Surrogate-model predictions.

Ba2AuAs(321) (#225) by ML-r2SCAN+rVV10 -> surface energy 0.68 J/m2
bilayer Cr3S4 by ML-r2SCAN+rVV10 (remark: this method failed a lab check) -> work of separation 0.366 J/m²
WSeS (#186), N_Se defect by ML-r2SCAN+rVV10 with HSE06 band edges (remark: further charges may be stable) -> transition level above valence band (0/-1) 0.20 eV
Ta2W5 (#139) by ML-r²SCAN -> bulk modulus 284 GPa
MgCuZn2(170) (#63) by ML-r²SCAN -> work function 3.97 eV
TiVCrMn (#99) by ML-r²SCAN -> estimated band gap 0.00 eV
P0.13Te0.08Se0.79 glass by ML-r2SCAN+rVV10 (remark: a learned potential made the glass) -> density 4.17 g/cm³
Ca2AgPd3 (R-3m) by ML-r²SCAN -> bulk modulus 93 GPa
ScTi2PO6 (R3), (10-14) surface by ML-r²SCAN -> surface energy 0.79 J/m2
Mn2FeAl3(111) (#123) by ML-r²SCAN -> surface energy 1.78 J/m2
Mn2(AsS4)F(10-1) (#15) by ML-r2SCAN+U -> ionization potential 5.67 eV
LaW2AsO9 (#15) by ML-HSE -> estimated band gap 5.15 eV
Sr2Ru3O8 (#12) by ML-r2SCAN+U -> estimated band gap 0.65 eV
1L MoS2 contacted by Cu(110) by ML-r2SCAN+rVV10 -> unrelaxed work of separation 1.13 J/m²
C16H6O8Pb2 (#12), Cl_O defect by ML-HSE (remark: further charges may be stable) -> transition level above valence band (+1/0) 2.17 eV
Cs2OsO2Cl4 (#139) by ML-r2SCAN+rVV10 -> estimated band gap 2.09 eV
BaGdZn2Cd4(0001) (#166) by ML-RPBE -> adsorption energy of H by RPBE -0.16 eV
copper containing dissolved chromium at 650 kelvin by ML-r²SCAN -> free energy of segregation to grain boundaries -0.30 eV
wurtzite-type AlN(10−10) covered by Ni(001) by ML-r2SCAN+rVV10 with HSE06 band edges -> electron barrier 3.22 eV
Y3CuGeS7 (P63), Al on Ge's site by ML-r2SCAN with HSE06 band edges (remark: further charges may be stable) -> transition level above valence band (0/-1) 0.30 eV
LaGa2(0001) [P6/mmm] contact on BaAu2O4(100) [I4_1/a] by ML-r2SCAN+rVV10 with HSE06 band edges (remark: this method failed a lab check) -> electron barrier 0.88 eV
Y2Se3(101) (#141) by ML-r²SCAN -> ionization potential 5.69 eV
CaCd7Te8O24 (P63), (10-10) surface by ML-r2SCAN+rVV10 -> ionization potential 6.20 eV
CsK6Mg3HF12 (I4/mmm) by ML-r²SCAN -> static dielectric constant 6.9